Estimated by a model fitted to DFT

ML-r2SCAN+rVV10 run on Pm-3m TiIr3(100) on Pm-3m NdCd(111) finished: work of separation per unit area = 4.05 J/m2
ML-r2SCAN+rVV10 run on I41/amd YSi2(001) on Fm-3m NbC(100) finished: work of separation per unit area = 1.45 J/m2